Surrogate-model predictions

crystal, space group, case, method, result
monoclinic Ga₂O₃, -, oxygen–beryllium defect pair (Oᵢ–Beᵢ), ML-HSE06, binding energy (positive if they attract) (Fermi level at mid-gap) 0.43 eV
4H-SiC, P63mc, Al on C's site next to Sc on Si's site, estimated HSE06, binding energy (positive if they attract) (Al_C(+1) + Sc_Si(0) → Al_C–Sc_Si(+1)) 1.53 eV
α-CaF₂, -, zirconium–cadmium defect pair (Zr_Ca–Cd_Ca), estimated HSE06, binding energy (positive if they attract) (Cd_Ca(0) + Zr_Ca(+1) → Cd_Ca–Zr_Ca(+1)) 0.29 eV
wurtzite GaN, P63mc, Y on Ga's site next to interstitial Ga, estimated HSE06, binding energy (positive if they attract) (Fermi level at mid-gap) 1 eV